Estimates for ideal, clean interfaces

When a film of cubic CoSi2(111) on hexagonal K3P(10-10) is calculated with estimated r²SCAN+rVV10 (remark: this method failed a lab check: work of separation), the separation work is 0.83 J m-2.
We ran estimated r²SCAN+rVV10 on a film of cubic NbO(100) on monoclinic Ga2O3(100) (remark: this method failed a lab check: work of separation) and found that its separation work is 2.77 J m-2.
When Fddd TiGe2(111) on Fm-3m Pd(100) is calculated with estimated r²SCAN+rVV10, the separation work is 3.66 J m-2.
We ran estimated r²SCAN+rVV10 on a film of orthorhombic CrB(010) on hexagonal BeO(10-10) (remark: this method failed a lab check: work of separation) and found that its separation work is 1.31 J m-2.